Estimates for ideal, clean interfaces

PrMg$_{2}$(110) on top of Na(110) | estimated r2SCAN+rVV10 | interface separation energy: 0.9 J/m^2
V$_{3}$Sn(111) on top of Sn(110) | estimated r2SCAN+rVV10 | interface separation energy: 2.8 J/m^2
Pt$_{2}$Si(100) on top of FeB(110) | estimated r2SCAN+rVV10 | interface separation energy: 3.4 J/m^2
Pm-3n Nb3Sn(110) on Cmcm SrSn(010) | estimated r2SCAN+rVV10 | interface separation energy: 1.6 J/m^2
C2/m TiO(20-1) on C2/m Ni3Sn4(001) | estimated r2SCAN+rVV10 | interface separation energy: 2.5 J/m^2
P-43m Cu3TaSe4(110) on Aem2 Bi2TeO5(100) | estimated r2SCAN+rVV10 | interface separation energy: 0.5 J/m^2
Rh(111) on top of Ta-terminated Ta$_{2}$B(001) | estimated r2SCAN+rVV10 (remark: this method has passed no lab check, and failed one on pairs that react) | work of interfacial separation per unit area: 6.1 J/m^2
NdS(100) on top of Cu$_{2}$ZnSiTe$_{4}$(001) | estimated r2SCAN+rVV10 (remark: this method failed a lab check: work of separation) | interface separation energy: 1 J/m^2
YSi(001) on top of TiN(100) | estimated r2SCAN+rVV10 | interface separation energy: 1.2 J/m^2
R-3m SrCN2(01-12) on I-42d ZnSnP2(100) | estimated r2SCAN+rVV10 | interface separation energy: 0.3 J/m^2
BiFeO$_{3}$(11$\bar{2}$0) on top of K$_{2}$Te(110) | estimated r2SCAN+rVV10 | interface separation energy: 1.1 J/m^2
Tl(10$\bar{1}$0) on top of Cu$_{2}$ZnSnS$_{4}$(100) | estimated r2SCAN+rVV10 (remark: this method failed a lab check: work of separation) | interface separation energy: 1 J/m^2
Mo$_{3}$B$_{2}$(100) on top of NiMnSb(110) | estimated r2SCAN+rVV10 | interface separation energy: 3.7 J/m^2
Ti(0001) on top of B-terminated NbB$_{2}$(0001) | estimated r2SCAN+rVV10 (remark: this method has passed no lab check, and failed one on pairs that react) | work of interfacial separation per unit area: 7.2 J/m^2
TaS$_{2}$(0001) on top of CuScS$_{2}$(11$\bar{2}$0) | estimated r2SCAN+rVV10 (remark: this method failed a lab check: work of separation) | interface separation energy: 0.6 J/m^2
CuGaS$_{2}$(110) on top of YAlO$_{3}$(100) | estimated r2SCAN+rVV10 | interface separation energy: 1.4 J/m^2
Fm-3m Al(110) on I4/mcm Ir3Si(110) | estimated r2SCAN+rVV10 | interface separation energy: 5.4 J/m^2
ZnSnAs$_{2}$(110) on top of cubic C(110) | estimated r2SCAN+rVV10 | interface separation energy: 2.1 J/m^2
R-3m Bi2Te3(0001) on Pmmn CrSBr(001) | estimated r2SCAN+rVV10 | interface separation energy: 0.2 J/m^2
SrSn(001) on top of Cu$_{3}$AsS$_{4}$(010) | estimated r2SCAN+rVV10 (remark: this method failed a lab check: work of separation) | interface separation energy: 1.5 J/m^2
CaS(100) on top of PtP$_{2}$(100) | estimated r2SCAN+rVV10 | interface separation energy: 0.7 J/m^2
Ba$_{2}$CaWO$_{6}$(110) on top of MgO(100) | estimated r2SCAN+rVV10 | interface separation energy: 1.7 J/m^2
Pm-3n Nb3Au(110) on P-43m Cu3VS4(110) | estimated r2SCAN+rVV10 (remark: this method failed a lab check: work of separation) | interface separation energy: 2.9 J/m^2
ZrRh$_{3}$(100) on top of SiSe$_{2}$(010) | estimated r2SCAN+rVV10 (remark: this method failed a lab check: work of separation) | interface separation energy: 2.5 J/m^2